Rough figures, taken from calculations and perturbed at random

At the approximate HSE06 level, a nearest-neighbor N(i)–F(O) pair in monoclinic hafnium dioxide (remark: F_O–N_i can rearrange into a lower defect; N_i can rearrange into a lower defect) shows a binding energy (positive if they attract) (between neutral defects) of 3.34 eV.

At the approximate HSE06 level, N on O's site next to Si on Ge's site in alpha-quartz GeO2 (P3121) (remark: the host may rearrange around N_O–Si_Ge(+2); the host may rearrange around N_O(+2)) shows a binding energy (positive if they attract) (N_O(+2) + Si_Ge(0) → N_O–Si_Ge(+2)) of 0.04 eV.

At the approximate HSE06 level, a nearest-neighbor Zn(Al)–F(O) pair in alpha-aluminium oxide (R-3c) shows a binding energy (positive if they attract) (F_O(+1) + Zn_Al(-1) → F_O–Zn_Al(0)) of 0.88 eV.

At the approximate HSE06 level, a vacancy of O next to a vacancy of O in HfSiO4 (I41/amd) shows a binding energy (positive if they attract) (v_O(0) + v_O(0) → v_O–v_O(0)) of 0.53 eV.

At the approximate HSE06 level, a nearest-neighbor V(Si)–Te(Si) pair in Si (elemental silicon) shows a binding energy (positive if they attract) (Fermi level at mid-gap) of 2.45 eV.

According to approximate HSE06, a nearest-neighbor H(i)–Sn(Ga) pair in GaN (gallium(III) nitride) has a binding energy (positive if they attract) (Fermi level at the conduction band's bottom) of 1.32 eV.

According to approximate HSE06, Hf on In's site next to interstitial H in bixbyite In2O3 (Ia-3) has a binding energy (positive if they attract) (Hf_In(+1) + H_i(+1) → Hf_In–H_i(+2)) of 0.15 eV.

At the approximate r2SCAN level, Zr interstitial migration in Si2N2O (disilicon dinitride oxide) (Cmc21) (orthorhombic, q = +2, unpaired electrons: 2) shows a migration barrier (along [0 0 1]) of 1 eV.

At the approximate HSE06 level, a nearest-neighbor O(i)–Si(Hf) pair in ordered Hf0.5Zr0.5O2 (Pc) (compositionally ordered alloy) shows a transition level below conduction band (+2/0) of 4 eV.

According to approximate HSE06, a nearest-neighbor V(Al)–Ca(La) pair in rhombohedral perovskite lanthanum aluminum oxide (remark: the host may rearrange around Ca_La–v_Al(+1); a lower state of Ca_La–v_Al(+1) may be missing; the host may rearrange around Ca_La–v_Al(0)) has a transition level above valence band (+1/0) of 1.03 eV.

At the approximate HSE06 level, S on C's site next to vanadium (V, which isn't a vacancy) on Si's site in 4H-SiC (P63mc) shows a binding energy (positive if they attract) (between neutral defects) of 2.27 eV.

According to approximate HSE06, a nearest-neighbor Sc(Mg)–N(O) pair in MgO (magnesia) has a transition level above valence band (+1/0) of 1.3 eV.